These calculated values have been blurred a little, so none is exact

At the approximate HSE level, a pair made of a Ni interstitial defect and a Ga substitutional in diamond cubic silicon (space group Fd3̄m) shows a binding energy Eb for Ga_Si[-1] + Niᵢ[0] + h⁺ -> (Ga_Si–Niᵢ)[0] (positive if bound) of 0.61 eV.
At the approximate HSE level, a pair made of a H interstitial defect and a F interstitial defect in germanium-I shows a binding energy Eb for Fermi level at the valence band maximum (positive if bound) of 0.78 eV.
According to approximate r²SCAN, interstitial Mg (Mgᵢ) diffusion in monoclinic zirconia (space group P2₁/c) (2+ charge state) has a three-dimensional migration energy of 2.47 eV.
According to approximate HSE, S on N's site next to Ti on Al's site in wurtzite AlN (space group P63mc) has a binding energy Eb for S_N[+1] + Ti_Al[-1] -> (S_N–Ti_Al)[0] (positive if bound) of 1.39 eV.
According to approximate r²SCAN, interstitial Li (Liᵢ) diffusion in ordered zinc-blende In₀.₅Ga₀.₅As (space group P4̄m2) (1+ charge state) has a migration energy in the (0 0 1) plane of 0.47 eV.
According to approximate HSE, a pair made of a Mg substitutional on Al and a Hf substitutional on Al in rhombohedral lanthanum aluminate has an ε(+2/+1) − Ev of 0.21 eV.
According to approximate HSE, a pair made of a Cl substitutional on C and a B substitutional on C in 4H-silicon carbide has a binding energy Eb for neutral pair from neutral constituents (positive if bound) of 2.41 eV.
According to approximate HSE, Ti on Hf's site next to interstitial H in HfO2 (space group Pca21) has a binding energy Eb for Ti_Hf[-1] + Hᵢ[-1] -> (Ti_Hf–Hᵢ)[-2] (positive if bound) of -0.04 eV.
At the approximate HSE level, interstitial Co (Coᵢ) diffusion in zinc-blende boron arsenide (space group F4̄3m) (1+ charge state, unpaired electrons: 2) shows a three-dimensional migration energy of 2.06 eV.
According to approximate HSE, a pair made of a Si antisite on the N site and a Si antisite on the N site in beta-silicon nitride (space group P6₃/m) has a binding energy Eb for Fermi level in the middle of the gap (positive if bound) of 3.25 eV.
According to approximate r²SCAN, interstitial Fe (Feᵢ) diffusion in zircon-type ZrSiO₄ (space group I4₁/amd) (3+ charge state, unpaired electrons: 5) has a barrier to migration in the [0 0 1] direction of 0.4 eV.
At the approximate HSE level, a pair made of a Ti substitutional on Mg and a N substitutional on O in rock-salt magnesium oxide shows a binding energy Eb for neutral pair from neutral constituents (positive if bound) of 4.12 eV.
According to approximate HSE, a pair made of a vacant Al site and a Ca substitutional on Al in α-alumina (remark: Ca_Al–v_Al(+2) can rearrange into a lower defect; the host may rearrange around Ca_Al–v_Al(+2); Ca_Al–v_Al can rearrange into a lower defect; v_Al(+2) can rearrange into a lower defect; the host may rearrange around v_Al(+2); v_Al can rearrange into a lower defect) has a binding energy Eb for Ca_Al[0] + Va_Al[+2] -> (Ca_Al–Va_Al)[+2] (positive if bound) of 1.66 eV.
At the approximate HSE level, a pair made of a vacant O site and a Sn substitutional on Ga in β-gallium oxide (space group C2/m) shows a binding energy Eb for Fermi level at the conduction band minimum (positive if bound) of 0.25 eV.
According to approximate HSE, a pair made of a N substitutional on O and a N substitutional on O in IGZO (space group P2/m) (ordered alloy phase) (remark: N_O–N_O(+3) may not be converged) has an ε(+3/+2) − Ev of 1.69 eV.
According to approximate HSE, B on Ga's site next to N on As's site in zinc-blende GaAs (space group F-43m) has a binding energy Eb for B_Ga[0] + N_As[0] -> (B_Ga–N_As)[0] (positive if bound) of -1.21 eV.